| compound | symmetry | functional | reflectance (450 nm) [%] |
|---|---|---|---|
| Ru2CuTi | Fm-3m, #225 | ML-r2SCAN | 58.3 |
| Hf3AlBe4 | P-1, #2 | ML-r2SCAN | 45.5 |
| YAsSbTe | R3m, #160 | ML-r²SCAN+rVV10 | 41.2 |
| Hf4ZnC2S | P-6m2, #187 | ML-r2SCAN | 36.9 |
| SrHfZr2P4 | C2/m, #12 | ML-r2SCAN | 36.5 |
| Ba2IrGe2 | C2/m, #12 | ML-r2SCAN | 39.9 |
| LaTaO | P2_1/m, #11 | ML-r2SCAN | 43.9 |
| Pt5La4 | P21/c | ML-r2SCAN | 46.3 |
| Fe3Pd4Al8 | I4/mmm, #139 | ML-r2SCAN | 43.9 |
| Ag2As4ZnSn3 | P-4m2, #115 | ML-r2SCAN | 47.1 |
| Zr3NbC2 | R-3m, #166 | ML-r2SCAN | 41.0 |
| Ba8Si5Sb | I-4, #82 | ML-r2SCAN | 39.9 |